Surrogate-model predictions for possibly hypothetical materials (not first-principles results).

ML-DFT-r2SCAN run on Cu₈Mg₅O₁₆Y₃ (P6̄2m, No. 189) finished: enthalpy of formation = -2.07 eV atom⁻¹
ML-DFT-HSE06 run on CoMgMnO₄(001) slab (P2/m, No. 10), from the bulk band edges finished: valence band maximum below the vacuum level = 6.59 eV
ML-DFT-r2SCAN run on As₂PbTe₄ (C2/c, No. 15), paired Te-on-As and As-on-Te antisites, charge: 0 finished: site-exchange energy for two neighboring atoms = 0.92 eV
ML-HSE06 on a learned potential's paths run on lanthanum indium oxide (Pnma, No. 62), vacancy-mediated O self-diffusion, ion charge: -2, path: the easiest finished: migration energy = 0.48 eV
ML-r²SCAN+rVV10 run on AgNa₂Sb(110) slab (F4̄3m, No. 216) finished: specific surface energy = 0.54 J/m^2
ML-DFT-r2SCAN run on C₂HfNb(110) slab (P4/mmm, No. 123) finished: specific surface energy = 1.64 J/m^2
ML-DFT-r2SCAN run on Sr4SeS3 (P4/mmm) finished: G = 33.3 GPa
ML-DFT-r2SCAN run on a-Sr₀.₃₉Al₀.₃₁Si₀.₃O₁.₄₅ (remark: a learned potential made the glass) finished: formation energy per atom (ΔE_f) = -3.18 eV atom⁻¹
ML-r²SCAN+rVV10 run on B₇Cl₆HgMnMo₄N₇NiS₆Se₂(0001) slab (P3̄, No. 147) finished: valence band maximum below the vacuum level = 5.75 eV
ML-HSE06 + spin-orbit coupling run on GaAs/In₀.₄₃₇₅Ga₀.₅₆₂₅As₀.₈₁₂₅P₀.₁₈₇₅ heterojunction on In₀.₂₅Ga₀.₇₅As(001) (remark: this method failed a lab check) finished: E_v(first layer) - E_v(second layer) = 0.10 eV
an ML model of a dielectric-dependent hybrid + spin-orbit coupling run on LaSc0.25Lu0.75O3/AgTaO3 on BaSnO3(001) (remark: this method failed a lab check) finished: E_v(first layer) - E_v(second layer) = -0.26 eV
ML-DFT-r2SCAN run on Ag₄Al₂Ba (I4/mmm, No. 139), neutral Ba monovacancy (V_Ba), Ba-rich finished: formation energy E_f = 1.92 eV
ML-r²SCAN+rVV10 run on Br₄Cs₂I₂Pd (I4/mmm, No. 139) (remark: without LO-TO splitting) finished: highest Γ-point phonon frequency = 247 cm^-1
ML-DFT-r2SCAN run on Co₂GeLaN (Cmcm, No. 63) finished: bulk elastic modulus = 131 GPa
ML-DFT-r2SCAN run on RbSnBi (Pnma), at 300 K finished: isotopically pure lattice thermal conductivity = 0.259 W/mK
ML-DFT-r2SCAN run on PtRhScTi (F4̄3m, No. 216) finished: G = 27.4 GPa
ML-DFT-HSE06 run on O₆WZr₂ (P4₂/nmc, No. 137) finished: electronic contribution to the dielectric constant = 5.51
ML-r²SCAN, quasi-harmonic to first order run on CNSe₂Te₂V₄ (P31m, No. 157) finished: direction-averaged linear expansion coefficient α_L(300 K) computed with the r2SCAN functional = 11.0 10⁻⁶/K
ML-DFT-HSE06 run on Ba₂O₇Ta₂ (Cmcm, No. 63), neutral O monovacancy (V_O), O-rich finished: formation energy E_f = 6.03 eV
ML-r²SCAN+rVV10 run on a-Ba₀.₅₇La₀.₂₆Ti₀.₁₇O₁.₃ (remark: a learned potential made the glass) finished: formation energy per atom (E_form) = -3.28 eV atom⁻¹
an ML model of a learned potential run on a-Si₀.₆₆Ti₀.₃₄O₂ finished: density (d) = 2.61 g/cm³
ML-DFT-r2SCAN run on MoO₆SbSc(11̄0) slab (P1̄, No. 2) finished: specific surface energy = 0.62 J/m^2
ML-r²SCAN+D3 run on a-Se₀.₅₇Ga₀.₂₁S₀.₁₅Ge₀.₀₇ (remark: a learned potential made the glass) finished: formation energy per atom (ΔE_f) = -0.33 eV atom⁻¹
ML-r²SCAN+rVV10 run on amorphous silicon-boron-hydrogen (19 at.% Si, 59 at.% B and 22 at.% H, 2.020 g/cc) (remark: a learned potential made the glass) finished: formation energy per atom (E_form) = 0.19 eV atom⁻¹
ML-DFT-r2SCAN run on Y5Mg12Mn30In18 (P-421m) finished: bulk elastic modulus = 62 GPa
ML-r²SCAN+rVV10 with HSE06 band edges run on Ag2GeTe2S (Cmc21), Al on Ge's site, in the growth that favours it most (remark: further charges may be stable) finished: defect formation enthalpy with the Fermi energy at midgap = 0.59 eV
ML-r²SCAN with HSE06 band edges run on HfB₂/AlGaN₂(101̄0) contact (remark: this method failed a lab check) finished: E_c − E_F at the interface = 1.67 eV
ML-DFT-r2SCAN run on K₃Se₃Tb (I4₁32, No. 214), neutral Se monovacancy (V_Se), Se-rich finished: formation energy E_f = 4.79 eV
ML-DFT-r2SCAN run on crystalline Zr3RhN4 on amorphous ZrO2 (remark: a learned potential made the glass) finished: ideal work of separation with unrelaxed surfaces = 2.70 J/m^2
ML-HSE06 + spin-orbit coupling run on Si₁₋ₓSnₓ (x = 0.90625)/Si₁₋ₓGeₓ (x = 0.96875) heterojunction on Si(110) (remark: this method failed a lab check) finished: E_c(second layer) - E_c(first layer) = 0.44 eV
ML-r²SCAN+rVV10 with HSE06 band edges run on MoS₂(0001) [P6₃/mmc] contacted by La₂BiO₂(103) [I4/mmm] (remark: this method failed a lab check) finished: E_c − E_F at the interface = 0.35 eV
an ML model of the study of adsorption in HSE06 (starting from r²SCAN's structures) run on CoAuGa8 (C222), (111) surface finished: HSE06-calculated hydrogen adsorption energy ΔE_H = -0.19 eV